Estimated by a model fitted to DFT

{"formula": "ferroelectric orthorhombic HfO2", "case": "Li_Hf-C_O complex", "xc": "ML-estimated HSE06", "pair binding energy (isolated defects minus complex) for (C_O–Li_Hf)[+] from C_O[4+] + Li_Hf[3−] [eV]": 4.39}
{"formula": "alpha-Al2O3", "sg": "R-3c", "case": "C on Al's site next to Fe on Al's site", "xc": "surrogate HSE06", "pair binding energy (isolated defects minus complex) for (C_Al–Fe_Al)[4−] from C_Al[3−] + Fe_Al[−] [eV]": 0.53}